Predictions of a model fitted to DFT for real and hypothetical materials (not calculations).

## ThH5N3 in P21/m
ML-r2SCAN+rVV10 results
formation enthalpy: -0.75 eV/atom

## WIr3 on GaN(10-10)
ML-DFT-r2SCAN results
interfacial energy: 2.53 J m-2

## Al₂CaSi₂O₈ in P1̄
ML-r2SCAN+rVV10 results
compression modulus: 89 GPa

## RhSbS in Pbca
ML-TASK results
estimated band-gap energy: 1.19 eV

## AlOsDyH in P4/nmm
ML-DFT-HSE06 results
formation enthalpy: -0.57 eV/atom

## YZn5Pd3Au3 in Pnma
ML-DFT-r2SCAN results
formation enthalpy: -0.53 eV/atom

## Ga₂₈Ge₄S₅₆Se₁₂ glass
ML-r2SCAN with HSE06's shift results
remark: a learned potential made the glass; this method failed a lab check
estimated Tauc optical gap: 2.13 eV

## Y₀.₄₂Si₀.₄Al₀.₁₈O₀.₈₅N₀.₅₆₇ glass
ML-DFT-r2SCAN results
remark: a learned potential made the glass
formation energy per atom: -2.55 eV/atom

## 85.1SiO₂-8.6Sc₂O₃-6.3Al₂O₃ glass (mol%)
ML-DFT-r2SCAN results
remark: a learned potential made the glass
formation energy per atom: -3.03 eV/atom

## In₂Rh₃Mg in P4/mmm, Mg–Rh antisite pair, charge: 0
ML-DFT-r2SCAN results
close anti-site pair energy: 1.95 eV

## BiMnInO6 in P-31c
ML-r2SCAN+U and HSE06 results
high-frequency relative permittivity: 5.50

## FeZn₃Ba in I4mm, (100) face
ML-DFT-r2SCAN results
work function φ: 3.13 eV

## MgSe in P6₃mc, (112̄0) face, from the bulk band edges
ML-DFT-HSE06 results
ionization potential: 6.90 eV

## V9Sb7O32 in P-1
ML-r2SCAN+U results
conduction-band effective mass: 8.1 mₑ

## NaTlCdSe3 in Cc, temperature: 300
ML-r2SCAN+rVV10 results
average lattice thermal conductivity κL at 300 K without isotope scattering (Boltzmann transport equation, r2SCAN): 0.79 W/(m·K)

## NbCu₆O₈ in I422, (332) face
ML-DFT-r2SCAN results
γ_surf: 0.57 J m-2

## a-Ho₂Ti₂O₇/GaN interface
ML-r2SCAN with hybrid band edges results
remark: a learned potential made the glass; this method failed a lab check; 4f levels left out
conduction band discontinuity (insulator relative to the semiconductor): 1.05 eV

## As₂₉Ba₄₇Se₂₄ glass
ML-r2SCAN+rVV10 results
remark: a learned potential made the glass
mass density (ρ): 5.13 g/cm³

## SeNiP₈ in P3̄1c
ML-DFT-r2SCAN results
compression modulus: 43.6 GPa

## Mg₂KCs₂ in Immm
ML-DFT-r2SCAN results
ρ(300 K): 46.2 μΩ-cm

## CaSrTe₄ in P4/nbm, As_Te
ML-DFT-HSE06 results
remark: further charges may be stable
ε(0/1-) − Ev: 0.00 eV

## NiMg₂TeO₆ in R3, at 300 K
ML-r2SCAN+U results
monoisotopic lattice thermal conductivity: 12.5 W/(m·K)

## Cu2Al2Te3S in C2, B on Te's site
ML-r2SCAN+rVV10 with HSE06 band edges results
remark: further charges may be stable
ε(0/1-) − Ev: 0.26 eV

## interface of GaAs₀.₅Sb₀.₅ with In₀.₃₁₂₅Ga₀.₆₈₇₅As₀.₅Sb₀.₅ on InP(001)
ML-HSE06 with spin–orbit coupling results
remark: this method failed a lab check
CBO (second layer − the first layer): -0.14 eV